compound	functional	remark	work per unit area to separate the interface without relaxation [J/m2]
crystalline Ni3Pt on amorphous HfO2	ML-DFT (r2SCAN)	a learned potential made the glass	1.53
crystalline Os3W on amorphous HfO2 with 2 O/nm² between them	ML-DFT (r2SCAN)	a learned potential made the glass	2.21
AgV on amorphous HfO2 with 4.5 O/nm² between them	ML-DFT (r2SCAN)	a learned potential made the glass	2.58
IrNi in contact with a-SiO2	ML-DFT (r2SCAN)	a learned potential made the glass	0.70
Rh3Os on amorphous ZrO2	ML-DFT (r2SCAN)	a learned potential made the glass	1.79
crystalline TiHfC2 in contact with a-Al2O3	ML-DFT (r2SCAN)	a learned potential made the glass	1.42
crystalline Nb3YN4 on amorphous Al2O3	ML-DFT (r2SCAN)	a learned potential made the glass	1.56
crystalline RhWN2 in contact with a-HfSiO4, with 4.5 interfacial O atoms per nm²	ML-DFT (r2SCAN)	a learned potential made the glass	2.11
CoV in contact with a-HfO2	ML-DFT (r2SCAN)	a learned potential made the glass	2.87
Ta3W in contact with a-ZrO2	ML-DFT (r2SCAN)	a learned potential made the glass	3.71
crystalline Mg3TaC4 in contact with a-ZrO2	ML-DFT (r2SCAN)	a learned potential made the glass	3.26
Ga3Co in contact with a-Al2O3	ML-DFT (r2SCAN)	a learned potential made the glass	0.63
La3Al in contact with a-SiO2	ML-DFT (r2SCAN)	a learned potential made the glass	2.73
TaNb in contact with a-HfO2	ML-DFT (r2SCAN)	a learned potential made the glass	3.23
crystalline NbVC2 in contact with a-SiO2	ML-DFT (r2SCAN)	a learned potential made the glass	0.66
NbLa in contact with a-ZrO2	ML-DFT (r2SCAN)	a learned potential made the glass	3.41